# Properties predicted by machine learning (not simulated directly)

## R-3m RbLuSe2(0001) on I-42d CuInS2(101)
ML-r2SCAN+rVV10 with HSE06 band edges results
valence offset (film less substrate): 1.06 eV

## R-3c Cr2O3(0001) on Immm RbO(011)
ML-r2SCAN+rVV10 with HSE06 band edges results
valence offset (film less substrate): -1.15 eV

## tetragonal Rb₂CaH₄ (001)/SiO₂ (001) (P4₁2₁2) stack
ML-r2SCAN+rVV10 with HSE06 band edges results
valence offset (film less substrate): 3.19 eV

## Pbcn BiVO4(010) on P-4m2 InGaSb2(001) [zincblende (100)]
ML-r2SCAN+rVV10 with HSE06 band edges results
valence offset (film less substrate): -3.51 eV

## Fm-3m SrSe(100) on F-43m GaAs(111)A, fit 2
ML-r2SCAN+rVV10 with HSE06 band edges results
valence offset (film less substrate): -1.42 eV

## α-Li₃N (101̄0)/cubic Mg₂Ge (111) stack
ML-r2SCAN+rVV10 with HSE06 band edges results
valence offset (film less substrate): -1.40 eV

## benitoite-type BaTiSi₃O₉ (0001)/rhombohedral BaSnF₆ (112̄0) stack
ML-r2SCAN+rVV10 with HSE06 band edges results
valence offset (film less substrate): 3.45 eV

## P42/mnm MgF2(100) on Fm-3m KI(100)
ML-r2SCAN+rVV10 with HSE06 band edges results
valence offset (film less substrate): -4.61 eV

## cubic Rb₂S (111)/rhombohedral CaPtF₆ (011̄2) stack, lattice match 3
ML-r2SCAN+rVV10 with HSE06 band edges results
valence offset (film less substrate): 3.47 eV

## R-3m YOF(0001) on P63/mmc MoTe2(0001)
ML-r2SCAN+rVV10 with HSE06 band edges results
valence offset (film less substrate): -2.39 eV

## cubic Lu₂O₃ (110)/cubic CdTe (111)B stack
ML-r2SCAN+rVV10 with HSE06 band edges results
valence offset (film less substrate): -1.82 eV

## rhombohedral RbYS₂ (0001)/double perovskite Ca₃WO₆ (001) stack
ML-r2SCAN+rVV10 with HSE06 band edges results
valence offset (film less substrate): 2.72 eV

## tetragonal AgTaF₆ (001)/cubic BaS (100) stack
ML-r2SCAN+rVV10 with HSE06 band edges results
valence offset (film less substrate): -2.84 eV

## Fm-3m BaF2(110) on P43212 Cu2S(101), fit 2
ML-r2SCAN+rVV10 with HSE06 band edges results
valence offset (film less substrate): -3.95 eV

## trigonal MgBr₂ (0001)/trigonal Mg₄Ta₂O₉ (0001) stack
ML-r2SCAN+rVV10 with HSE06 band edges results
valence offset (film less substrate): -1.53 eV

## scheelite CaWO₄ (112)/hexagonal CdSe (112̄0) stack, lattice match 2
ML-r2SCAN+rVV10 with HSE06 band edges results
valence offset (film less substrate): -2.56 eV

## Pm-3m LaAlO3(110) on F-43m InP(110)
ML-r2SCAN+rVV10 with HSE06 band edges results
valence offset (film less substrate): -2.62 eV

## I4mm Pb2ZrTiO6(100) [perovskite (110)] on I4/mmm CaO2(001)
ML-r2SCAN+rVV10 with HSE06 band edges results
valence offset (film less substrate): 0.43 eV

## R-3m KLaS2(10-11) on P-3m1 Sm2O2S(0001), fit 2
ML-r2SCAN+rVV10 with HSE06 band edges results
remark: 4f levels left out
valence offset (film less substrate): 0.21 eV

## tetragonal YPO₄ (100)/orthorhombic InGaN₂ (010) [wurtzite (10-10)] stack
ML-r2SCAN+rVV10 with HSE06 band edges results
valence offset (film less substrate): -2.67 eV

## Cmcm InPO4(011) on Fm-3m SrO(100)
ML-r2SCAN+rVV10 with HSE06 band edges results
valence offset (film less substrate): -2.00 eV

## F-43m SiC(111)B on R-3m TlBiS2(10-11)
ML-r2SCAN+rVV10 with HSE06 band edges results
valence offset (film less substrate): -0.72 eV

## monoclinic La₂Si₂O₇ (001)/M'-GdTaO₄ (001) stack
ML-r2SCAN+rVV10 with HSE06 band edges results
remark: 4f levels left out
valence offset (film less substrate): 0.12 eV

## Fm-3m MgS(100) on Pnma CaZrO3(100)
ML-r2SCAN+rVV10 with HSE06 band edges results
valence offset (film less substrate): 1.71 eV